Estimated by a model fitted to DFT

Crystal, Space group, System, Functional, Remark, Result
zinc-blende GaP, F-43m, complex of an extra C atom between lattice sites and one C atom in an interstitial position at nearest-neighbour separation, ML-HSE06, -, binding energy (positive if they attract) (Fermi level at the valence band's top) 1.91 eV
"Hf0.5Zr0.5O2 in hafnia's polar orthorhombic form, with Hf and Zr in alternate (001) planes", -, F_O-Sr_Zr pair, ML-predicted HSE06, shallow levels aren't counted, transition level above valence band (+1/-1) 1.1 eV
θ-Al2O3, -, substitutional La on the Al site directly beside a single Mg atom replacing Al, surrogate HSE06, -, E_B (neutral) 0.78 eV
monoclinic HfO2, -, K on Hf's site next to a vacancy of Hf, ML-estimated HSE06, shallow levels aren't counted, transition level above valence band (-5/-7) 3.08 eV
4H-SiC, -, complex of a vacant C site and a single Cr interstitial at nearest-neighbour separation, ML-estimated HSE06, -, "complex binding energy, v_C(+2) + Cr_i(+1) → v_C–Cr_i(+3) 0.62 eV"
diamond cubic Si, Fd-3m, "Sn on Si's site next to interstitial vanadium (V, which isn't a vacancy)", ML-predicted HSE, shallow levels aren't counted, (1+/0) donor level above the valence band 1.02 eV
monoclinic ZrO2, -, complex of carbon substituting for zirconium and fluorine on the oxygen site, ML-predicted HSE06, shallow levels aren't counted, ε(+3/+2) referenced to the valence band edge 0.32 eV
wurtzite GaN, P63mc, Fe_i interstitial beside boron on the gallium site, ML-estimated HSE06, shallow levels aren't counted, transition level above valence band (+1/0) 2.72 eV
β-Ga2O3, -, 1NN complex of a single Mo atom replacing Ga with a single Ga vacancy, estimated HSE06, shallow levels aren't counted, "+1/0 level, VBM-referenced 1.22 eV"
c-In2O3, -, nearest-neighbour pair of Ti on the In sublattice and W at a site normally held by In, ML-estimated HSE06, -, binding energy associated with Ti_In(+1) + W_In(+3) → Ti_In–W_In(+4) -0.75 eV
wurtzite BeO, P63mc, Ag_Be-Cu_i complex, ML-estimated HSE06, shallow levels aren't counted, ε(+2/+1) above the valence band maximum 1.16 eV
zinc-blende InP, -, Cd_In-Na_In pair, surrogate HSE06, shallow levels aren't counted, location of ε(-1/-2) above the valence band edge 0.52 eV
bulk hexagonal BN, -, complex of Si substituting for B and a F_i interstitial, ML-HSE06, shallow levels aren't counted, transition level above valence band (0/-2) 4.78 eV
cubic GaAs, -, Si_Ga substitutional defect with the Ge_Ga substitutional defect as its nearest neighbour, surrogate HSE06, -, equilibrium binding energy at the valence band's top -0.29 eV